Estimates, from a fitted model

Columns: ML-estimated lattice constant a [ångströms]; ML-estimated bulk modulus [GPa]
CaH4N2 (I4_1/amd, No. 141) | 5.289 32
Li0.95Co0.05Fe6Ge4 (R-3m, No. 166) | 5.140 130
ThMn12-type Co12Y | 8.42 160
RbIF2 (R-3m, No. 166) | 4.789 18
ScGe3 (Pm-3m, No. 221) | 4.163 80
FeAl6Dy2Si4 (R-3m, No. 166) | 4.119 90
Ba0.94Sr0.06TiO3 (P4mm) | 3.949 120
Ca3Mn0.99Ni1.01O6 (R-3c, No. 167) | 9.19 140
ScCoGdSbO6 (R3, No. 146) | 5.900 170
CoH0.02F1.98 (P4_2/mnm, No. 136) | 4.797 110
Cu3MgAs4N12 (Im-3, No. 204) | 9.94 47
PdCo2Ge (Fm-3m, No. 225) | 5.770 190
RbCrSe2 (R3m, No. 160) | 3.846 50
Tl3Zn (Pm-3m) | 4.180 37
GaLaAs (P6_3/mmc, No. 194) | 4.437 71
CoFe1.8Cr0.2O4 (Fd-3m, No. 227) | 8.49 180